# Machine-learning estimates (not first-principles results)

Q: What does ML-r2SCAN+rVV10 with HSE06 band edges give for the tantalum(110)/aluminum nitride (11−20) interface?
A: The Schottky barrier Φ_n is 2.52 eV.

Task: estimate the ML-r2SCAN+rVV10 result for the tungsten(110)/N-terminated ditantalum nitride (11−21) interface (remark: this method failed a lab check).
Answer: work of separation 3.94 J m⁻²

Q: What does ML-r2SCAN+rVV10 give for a-HfO2–ZrO2–Ta2O5–Al2O3 (41.4 mol% HfO2, 40.2 mol% ZrO2, 10.7 mol% Ta2O5, 7.7 mol% Al2O3) (remark: a learned potential made the glass)?
A: The Young modulus is 134 GPa.

Q: What does ML-r2SCAN meta-GGA give for Cd3Fe2N4 (Imm2) (at 300 K)?
A: The lattice thermal conductivity without isotope scattering is 6.5 W/(m·K).

Task: estimate the ML-r2SCAN meta-GGA result for Fe2BiO (I4_1/amd).
Answer: bulk modulus K 84 GPa

Task: estimate the ML-r2SCAN+rVV10 with HSE06 band edges result for Im-3m Ta(100) on Fm-3m Cs2ZrCl6(111) (remark: this method failed a lab check).
Answer: Schottky barrier Φ_n 0.44 eV

Q: What does ML-HSE06 hybrid DFT give for Sr on the Ag site (SrAg) in Ag2CdSiTe2Se2 (Fmm2) (remark: further charges may be stable)?
A: The (1+/0) defect level above the top of the valence band is 0.99 eV.

Q: What does ML-r2SCAN+rVV10 give for Cs3Tl3TeO6 (R-3)?
A: The bulk modulus K is 32.7 GPa.

Task: estimate the ML-r2SCAN with HSE06's shift result for amorphous Ti76W12Pb12 oxide (remark: a learned potential made the glass; this method failed a lab check).
Answer: estimated Tauc gap 3.82 eV

Task: estimate the ML-r2SCAN meta-GGA result for the (01-15) surface of Sc2Te3 (R-3m).
Answer: ionization potential (IP) 5.28 eV

Q: What does ML-r2SCAN+rVV10 give for a bilayer of Nb3TeI7 (remark: this method failed a lab check)?
A: The work of separation is 0.259 J m⁻².

Q: What does ML-r2SCAN+rVV10 give for TlZr(CrO4)(OH) (P2_1/m)?
A: The modulus of elasticity in shear is 33.5 GPa.

Task: estimate the ML-HSE06 hybrid DFT result for Zn2SiO4 (Pnma).
Answer: high-frequency relative permittivity 2.83

Q: What does ML-r2SCAN meta-GGA give for Sr4LaAu5 (P4/mmm)?
A: The Drude plasma frequency is 4.87 eV.

Q: What does an ML model of a dielectric-dependent hybrid + SOC give for the Pb0.5Sr0.5HfO3/BaGe0.25Hf0.75O3 interface, pseudomorphic on KTaO3(001) (remark: this method failed a lab check)?
A: The E_c(BaHf0.75Ge0.25O3) - E_c(Sr0.5Pb0.5HfO3) is 1.03 eV.

Task: estimate the ML-r2SCAN+rVV10 with HSE06 band edges result for monolayer BiOI on Ag(110) (remark: this method failed a lab check).
Answer: Schottky barrier Φ_n -0.61 eV

Q: What does ML-HSE06 + SOC give for GaAs/Zn0.8125Mg0.1875Se on GaAs0.4375P0.5625(001) (remark: this method failed a lab check)?
A: The E_v(GaAs) - E_v(Zn0.8125Mg0.1875Se) is 1.08 eV.

Task: estimate the ML-r2SCANh result for aktashite (Cu6Hg3As4S12) (remark: without LO-TO splitting).
Answer: highest-frequency Γ mode without LO–TO splitting 373 cm⁻¹

Q: What does ML-r2SCAN meta-GGA give for Y2Mg3Mo5Au5 (P4/nmm)?
A: The Drude plasma frequency is 3.49 eV.

Q: What does ML-r2SCAN+rVV10 give for R-3m B6P(01-12) on P21/m V2O5(001) (remark: this method failed a lab check)?
A: The work of separation is 2.35 J m⁻².

Q: What does ML-HSE06 with spin-orbit coupling where it matters, over all directions give for TlGaF6 (R-3)?
A: The electron effective mass m* is 0.56 m_e.

Task: estimate the ML-r2SCAN meta-GGA result for the alumina/HfPt interface, interfacial oxygen 7 nm⁻² (remark: a learned potential made the glass; this method failed a lab check).
Answer: effective gate work function φ_m,eff 4.32 eV

Q: What does ML-r2SCAN with HSE06 band edges give for Zn on Ga's site in Ba2Ca4Ga2O9 (P21/c) (remark: further charges may be stable)?
A: The (1+/0) defect level above the top of the valence band is 0.90 eV.

Task: estimate the ML-r2SCAN with HSE06's shift result for amorphous Sb62Si16Te22 (remark: a learned potential made the glass; this method failed a lab check).
Answer: estimated Tauc gap 0.28 eV

Q: What does ML-DD-RSH-CAM give for Se on Ga's site in In7GaSe8 (R3m) (remark: further charges may be stable)?
A: The (1+/0) defect level above the top of the valence band is 0.47 eV.

Task: estimate the ML-r2SCAN meta-GGA result for the (10-2) surface plane of Ti2GaGeC (P2_1/m).
Answer: E_vac − E_F 4.25 eV

Q: What does ML-r2SCAN+rVV10 with HSE06 band edges give for I41md TaP(101) on F-43m GaAs(110) (remark: this method failed a lab check)?
A: The Schottky barrier Φ_n is 0.59 eV.

Q: What does ML-r2SCAN+rVV10 with HSE06 band edges give for magnesium aluminate (111) [Fd-3m] on beryllium sulfide (110) [F-43m]?
A: The E_v(MgAl2O4) - E_v(BeS) is -1.02 eV.

Q: What does ML-r2SCAN+U+rVV10 give for C4H16Mn2Hf2O14P2 (P222_1)?
A: The electron effective mass m* is 9.1 m_e.

Task: estimate the ML-r2SCAN with HSE06 band edges result for a film of vanadium dihydride on diamond(111) (remark: this method failed a lab check).
Answer: Schottky barrier Φ_n 4.27 eV

Q: What does ML-r2SCAN+rVV10 give for the Ta3Al2C(100) [P4_132]/scandium antimonide (100) [Fm-3m] interface (remark: this method failed a lab check)?
A: The work of separation is 2.26 J m⁻².

Q: What does ML-r2SCAN meta-GGA give for RbBC2F8 (P2_1/m)?
A: The electron effective mass m* is 1.10 m_e.